Surrogate-model predictions

ML-predicted HSE06 predicts that substitutional Re on the Mo sublattice paired with Ti in place of one Mo atom in 2H-MoS2 in P63/mmc (remark: shallow levels aren't counted) has a ε(0/-1) − E_V of 0.21 eV.

estimated HSE06 predicts that a complex of the Mg-on-Zr substitution and the S_O substitutional defect at nearest-neighbour separation in monoclinic ZrO2 has a binding energy (positive if they attract) (Mg_Zr(-2) + S_O(+4) → Mg_Zr–S_O(+2)) of 3.43 eV.

estimated HSE06 gives Mo on Sn's site next to Y on Sn's site in litharge-type SnO a complex binding energy for total charge +3 of -0.37 eV.

estimated HSE06 gives the Mo_Hf-V_O complex in monoclinic HfO2 in P21/c an association energy for Mo_Hf(0) + v_O(+2) → Mo_Hf–v_O(+2) of 0.25 eV.

surrogate r2SCAN predicts that C hopping via vacancies in La2O3 in P-3m1 (hexagonal, on O's site, paired with a vacancy of O, charge -2) has a rate-limiting migration barrier of 2.16 eV.

ML-HSE06 gives a N_C substitution beside Cl at a C site in 4H-SiC (remark: shallow levels aren't counted) a +2/+1 transition level relative to the CBM (downward) of 0.97 eV.

estimated HSE06 gives the 1NN complex of a single Cl atom replacing O with Zn at a site normally held by Al in θ-Al2O3 in C2/m (remark: shallow levels aren't counted) a E(+1/0) − E_VBM of 0.46 eV.

ML-estimated HSE06 gives interstitial Cl next to interstitial K in silicon (remark: shallow levels aren't counted) a ε(+1/0) above the valence band maximum of 0.91 eV.